Approximate values from a learned model for known or invented materials (not calculations).

Calculations on tetragonal Al2MnHg4Te8 (I-4m2, #119) with ML-r²SCAN+rVV10 and r²SCAN yield a largest clamped film e31f of 0.130 C/m². Calculations on monoclinic CoLi4O3 (Cc, #9) with ML-r²SCAN+U and HSE06 yield a largest clamped film e31f of 0.56 C/m².